# Machine-learning estimates for known or invented materials (not simulated directly)

ML-r2SCAN run on BaHgKSb (P4/nmm) finished: optical dielectric constant calculated with r2SCAN = 11.7
ML-r2SCAN run on AgCuWS4 (I222) finished: optical dielectric constant calculated with r2SCAN = 5.62